Properties predicted by machine learning (not calculations)

[ML-r2SCAN with HSE06 band edges] CdGeAsP in Cc, Al on Ge's site (remark: further charges may be stable): transition level above valence band (0/-1) = 0.00 eV
[ML-HSE06] monoclinic Rh2CaO4 in P21, v_O defect (remark: further charges may be stable): transition level above valence band (0/-1) = 1.57 eV
[ML-HSE06] orthorhombic AuKSe in Cmcm, As_Se defect (remark: further charges may be stable): transition level above valence band (0/-1) = 1.42 eV
[ML-r²SCAN] GdYS3 in Pnma, Ti on Gd's site (remark: further charges may be stable): transition level above valence band (0/-1) = 1.93 eV
[ML-DD-RSH-CAM] orthorhombic HgAl10As4Se8 in Pnma, v_Se defect (remark: further charges may be stable): transition level above valence band (0/-1) = 1.67 eV
[ML-r2SCAN with HSE06 band edges] rhombohedral DyRbO2 in R-3m, Se_O defect (remark: further charges may be stable; 4f levels left out): transition level above valence band (0/-1) = 5.25 eV
[ML-r2SCAN with HSE06 band edges] tetragonal Ga2ZnGeAs4 in P-42c, v_Ge defect (remark: further charges may be stable): transition level above valence band (0/-1) = 0.73 eV
[ML-HSE06] Sr4Sb2O in I4/mmm, N on Sb's site (remark: further charges may be stable): transition level above valence band (0/-1) = 1.54 eV
[ML-DD-RSH-CAM] orthorhombic Be2BaSi2O7 in Pmn21, N_O defect (remark: further charges may be stable): transition level above valence band (0/-1) = 4.34 eV
[ML-HSE06] tetragonal yttrium vanadate (YVO4) in I41/a, Ni_V defect (remark: further charges may be stable): transition level above valence band (0/-1) = 1.43 eV
[ML-r2SCAN+rVV10 with HSE06 band edges] monoclinic Y2Nd2AcRb3As2Se8 in C2/m, v_Ac defect (remark: further charges may be stable; 4f levels left out): transition level above valence band (0/-1) = 0.49 eV
[ML-PBE0] monoclinic hafnium dioxide (HfO2) in P21/c, Al_Hf defect (remark: further charges may be stable): transition level above valence band (0/-1) = 1.31 eV
[ML-DD-RSH-CAM] WS2 in P63/mmc, N on S's site (remark: further charges may be stable): transition level above valence band (0/-1) = 0.15 eV
[ML-r2SCAN with HSE06 band edges] monoclinic HfMg2O4 in C2/m, Nb_Hf defect (remark: further charges may be stable): transition level above valence band (0/-1) = 4.92 eV
[ML-HSE06] monoclinic tin hexaselenohypodiphosphate (Sn2P2Se6) in P21/c, As_Se defect (remark: further charges may be stable): transition level above valence band (0/-1) = 0.34 eV
[ML-HSE06] Mg3P8Te3 in P21/m, Te vacancy (remark: further charges may be stable): transition level above valence band (0/-1) = 1.09 eV
[ML-HSE06] monoclinic Sc2BeGeS6 in P21/c, v_S defect (remark: further charges may be stable): transition level above valence band (0/-1) = 2.26 eV
[ML-HSE06] rhombohedral Bi3Mg3La in R-3, Zr_La defect (remark: further charges may be stable): transition level above valence band (0/-1) = 0.92 eV
[ML-r2SCAN with HSE06 band edges] tetragonal TiNa2H6 in P42/mnm, v_H defect (remark: further charges may be stable): transition level above valence band (0/-1) = 3.50 eV
[ML-r2SCAN with HSE06 band edges] α-germanium(IV) nitride, Ge_N defect (remark: further charges may be stable): transition level above valence band (0/-1) = 2.67 eV
[ML-r2SCAN+rVV10 with HSE06 band edges] Ba2GeBi4S10 in P42/mbc, Sn on Bi's site (remark: further charges may be stable): transition level above valence band (0/-1) = 0.74 eV
[ML-r2SCAN with HSE06 band edges] Cu2V2O7 in P-1, Mg on Cu's site (remark: further charges may be stable): transition level above valence band (0/-1) = 2.42 eV
[ML-r2SCAN+rVV10 with HSE06 band edges] ScAsSe3 in R3m, Se vacancy (remark: further charges may be stable): transition level above valence band (0/-1) = 0.80 eV
[ML-r2SCAN with HSE06 band edges] tetragonal LaP2OF11 in P4/n, v_O defect (remark: further charges may be stable): transition level above valence band (0/-1) = 6.55 eV
[ML-r2SCAN with HSE06 band edges] Hf2N2Se in Immm, Se on N's site (remark: further charges may be stable): transition level above valence band (0/-1) = 2.53 eV
[ML-HSE06] hexagonal Al2CuAgO4 in P-6m2, H_i defect (remark: further charges may be stable): transition level above valence band (0/-1) = 2.07 eV
[ML-HSE06] monoclinic CdO2Cl2 in C2/m, Cl_Cd defect (remark: further charges may be stable): transition level above valence band (0/-1) = 2.15 eV
[ML-HSE06] tetragonal Zn2CdMg2Te5 in I-4m2, Li_Cd defect (remark: further charges may be stable): transition level above valence band (0/-1) = 0.15 eV
[ML-r2SCAN+rVV10 with HSE06 band edges] BaYAgSe3 in Cmcm, Ag vacancy (remark: further charges may be stable): transition level above valence band (0/-1) = 0.04 eV
[ML-r2SCAN with HSE06 band edges] hexagonal SnCaNaON in P63mc, v_Na defect (remark: further charges may be stable): transition level above valence band (0/-1) = 0.22 eV
[ML-HSE06] orthorhombic FeYCaOSe2 in Cmcm, v_Fe defect (remark: further charges may be stable): transition level above valence band (0/-1) = 0.74 eV